Calculated results with some random noise added

- InGaZnO4 in P2/m, complex of Al in place of one Ga atom and Li on the Zn site, an ordered alloy: approximate HSE06 binding energy associated with Al_Ga(0) + Li_Zn(0) → Al_Ga–Li_Zn(0) 0.29 eV
- 4H-SiC in P63mc, B_Si-Cl_C pair: approximate HSE06 association energy for B_Si(-1) + Cl_C(+3) → B_Si–Cl_C(+2) 2.82 eV
- monoclinic HfO2, substitutional S on the O site and the Sc-on-Hf substitution side by side: approximate HSE06 (remark: S_O–Sc_Hf(+5) may not be converged; the host may rearrange around S_O(+6); S_O(+6) may not be converged; a level of S_O–Sc_Hf may be missing) binding energy of the complex formed via S_O(+6) + Sc_Hf(-1) → S_O–Sc_Hf(+5) 1.96 eV
- α-Al2O3 in R-3c, La_Al-O_i pair: approximate HSE06 (remark: the host may rearrange around O_i(+2)) binding energy (positive if they attract) (Fermi level at the valence band's top) -0.09 eV